| Crystal | Symmetry | System | Theory | Em [eV] |
|---|---|---|---|---|
| CaMg2Pt | Pnma | Mg migration by the vacancy mechanism, path: the easiest | ML-r²SCAN on a learned potential's paths | 0.71 |
| Sr3Bi(CN2)2F5 | Cm | F vacancy hopping, ion charge: -1, path: the easiest | ML-r²SCAN on a learned potential's paths | 0.59 |
| YAuO3 | Pnma | O vacancy hopping, ion charge: -2, path: the easiest | ML-HSE06 on a learned potential's paths | 0.99 |
| KMnAs | P4/nmm | K_i migration, ion charge: 2, path: the easiest | ML-r²SCAN on a learned potential's paths | 0.25 |
| C12H13NO6 | P-1 | H migration by the vacancy mechanism, charge: 2, path: the easiest | ML-HSE06 on a learned potential's paths | 0.70 |
| Sr5GeS7 | P-3 | S vacancy hopping, ion charge: -2, path: the easiest | ML-r²SCAN+rVV10 on a learned potential's paths | 0.93 |
| Sr5N6 | P63/mcm | N vacancy hopping, path: the easiest | ML-r²SCAN on a learned potential's paths | 1.57 |
| W4SeS7 | P63mc | S migration by the vacancy mechanism, charge: -2, path: the easiest | ML-r²SCAN on a learned potential's paths | 1.82 |
| In2Pt2Al | C2/c | In_i migration, path: the easiest | ML-r²SCAN on a learned potential's paths | 0.33 |
| PoBiPbS2 | C2221 | Po_i migration, ion charge: 1, path: the easiest | ML-r²SCAN+rVV10 on a learned potential's paths | 0.24 |
| BeSnSiO5 | P21/m | Be vacancy hopping, ion charge: 3, path: the easiest | ML-r²SCAN on a learned potential's paths | 2.09 |
| Ag2MgGeTe4 | I-42m | Ag_i migration, ion charge: 1, path: the easiest | ML-r²SCAN+rVV10 on a learned potential's paths | 0.23 |
| BaMo(TaO4)2 | P-1 | Ba vacancy hopping, ion charge: 2, path: the easiest | ML-r²SCAN+U on a learned potential's paths | 2.01 |
| zinc tungstate (ZnWO4) | I41/a | Zn_i migration, ion charge: 2, path: the easiest | ML-r²SCAN on a learned potential's paths | 0.74 |
| LiInAlSbO6 | Pna21 | O vacancy hopping, ion charge: -2, path: the easiest | ML-HSE06 on a learned potential's paths | 0.92 |
| Fr3(TeO3)At | P3 | O vacancy hopping, ion charge: -2, path: the easiest | ML-r²SCAN on a learned potential's paths | 0.42 |
| CaPdAs | P63/mmc | As_i migration, path: the easiest | ML-r²SCAN on a learned potential's paths | 0.48 |
| B3AsO6 | Pa-3 | O migration by the interstitial mechanism, charge: -2, path: the easiest | ML-r²SCAN on a learned potential's paths | 0.61 |
| Cs8KYZr3Sb8 | C2 | Y migration by the interstitial mechanism, charge: 2, path: the easiest | ML-r²SCAN+rVV10 on a learned potential's paths | 0.87 |
| lanthanum aluminate (LaAlO3) | Pnma | La vacancy hopping, ion charge: 3, path: the easiest | ML-r²SCAN on a learned potential's paths | 4.38 |
| ordered AlSb0.125As0.875 | F-43m | Al_i migration, ion charge: 3, path: the easiest | ML-HSE06 on a learned potential's paths | 1.11 |
| Cd5O4(OH)2 | P-3m1 | Cd_i migration, ion charge: 2, path: the easiest | ML-r²SCAN on a learned potential's paths | 0.45 |
| Sc3In3HfSe8 | R-3m | In vacancy hopping, ion charge: 1, path: the easiest | ML-r²SCAN+rVV10 on a learned potential's paths | 0.85 |
| BaBSbP2 | F-43m | B_i migration, ion charge: 3, path: the easiest | ML-r²SCAN+rVV10 on a learned potential's paths | 0.72 |